Formula & Symmetry & Method & Average electron effective mass [m_0] \\
\hline
Br12 Si1 Zr6 & Pca21 & ML-r2SCAN+rVV10 & 2.9 \\
Cs1 H2 & C2/m & ML-DFT (r2SCAN) & 0.82 \\